About these data: all values are estimated by a machine-learned model of the named method and are neither calculated nor measured. Some random noise has been added.

The ML-estimated HSE prediction for the binding energy of the complex (neutral pair from neutral constituents, positive means attraction) of the Hf_Si-Bi_Ge complex in zinc-blende Si0.5Ge0.5 (long-range-ordered alloy) is 1.2 eV.
With ML-estimated HSE, the binding energy (positive if they attract) (between neutral defects) for a pair made of sodium on the silicon site and nickel on the silicon site in zinc-blende SiGe (ordered arrangement of the alloy atoms) is 0.7 eV.
Evaluating the sequential binding energy (energy with which the preformed neutral cluster holds one further neutral interstitial) for the C4V cluster in diamond-cubic Ge with Nb at an interstitial site attached with ML-estimated HSE gives about 5.14 eV.
Going by ML-estimated HSE, the neutral-interstitial binding energy for interstitial Nb added to a vacancy whose nearest neighbours include two Ge in elemental silicon-I should be 2.62 eV.
Checked the ML-estimated HSE binding energy E_b (neutral defects, > 0 is attractive) for a substitutional Sc impurity at the Si site neighboring a substitutional O impurity at the Si site in zinc-blende Si0.5Ge0.5 (compositionally ordered alloy) and got 1.74 eV.
Checked the ML-estimated HSE interstitial-to-cluster binding energy for diamond cubic Si (Fd-3m) containing interstitial N attached to the Sb3V cluster (remark: all defects neutral) and got about 1.2 eV.
Property: trap binding energy (last interstitial only, all species neutral, positive if trapped); system: an extra Hf atom between lattice sites attached to a vacant site bordered by four B in substitutional positions in diamond cubic Si (Fd-3m); ML-estimated HSE value: 4.73 eV.
Going by ML-estimated HSE, the total association energy (energy released when the vacancy and all dopants come together, all species neutral) for the dopant-decorated vacancy Sn2Sb2V in diamond cubic silicon (No. 227) should be 4.61 eV.
The binding energy of the complex (positive = bound) for neutral pair from neutral constituents that ML-estimated HSE assigns to the Tiᵢ-Na_Si associate in diamond cubic silicon (Fd-3m) is 3.01 eV.
For the complex binding energy for neutral defects (positive if bound) for C on Si's site next to Fe on Ge's site in zinc-blende SiGe (F-43m, an ordered alloy), the ML-estimated HSE value is about 0.5 eV.
For the zinc–tantalum complex (Zn$_\text{Si}$–Ta$_\text{Si}$) in diamond cubic Si (Fd$\bar{3}$m, #227), the binding energy E$_{b}$ for neutral defects (positive if bound) at the ML-estimated HSE level of theory is 1.5 eV.
System: the Ni interstitial attached to a vacant site bordered by three B in substitutional positions in Ge; functional: ML-estimated HSE; attachment energy (one extra neutral interstitial joining a neutral cluster, positive if bound): 2.8 eV.
Here the binding energy (positive if they attract) (between neutral defects) for the Ta–Cu complex (Ta_i–Cu_Ge) in Ge is given by ML-estimated HSE as 2.0 eV.
This section concerns the defect in Si made by adding interstitial Ni to a dopant-vacancy complex of composition Ge4V, whose trap binding energy (last interstitial only, all species neutral, positive if trapped) in ML-estimated HSE is 3.0 eV.
[ML-estimated HSE] The interstitial-to-cluster binding energy for the Ta interstitial attached to the B2V complex in α-Ge (remark: all defects neutral) is about 4.8 eV.
